| Formula | Symmetry | Theory | Largest principal plasma frequency [eV] |
|---|---|---|---|
| CaPt2Zn3 | P6/mmm | ML-DFT (r2SCAN) | 7.18 |
| Er2NbCo2 | Immm | ML-DFT (r2SCAN) | 3.72 |
| Pt2Ag | Pnma | ML-DFT (r2SCAN) | 5.21 |
| AgAuMo14 | Amm2 | ML-DFT (r2SCAN) | 4.82 |
| NiNbAl11 | C2/m | ML-DFT (r2SCAN) | 5.33 |
| EuZn2Sn2 | P21/m | ML-DFT (r2SCAN) | 4.32 |
| LaZr3Al8 | P3m1 | ML-DFT (r2SCAN) | 2.56 |
| K2Au5Se5 | Cmcm | ML-r2SCAN+rVV10 | 2.72 |
| La2Pd6Ge | C2 | ML-DFT (r2SCAN) | 3.20 |
| Y2SnIn3 | Pm | ML-r2SCAN+rVV10 | 4.04 |
| Rh7Si3 | C2/m | ML-DFT (r2SCAN) | 3.53 |
| Ca2PdAg3 | Cm | ML-DFT (r2SCAN) | 5.05 |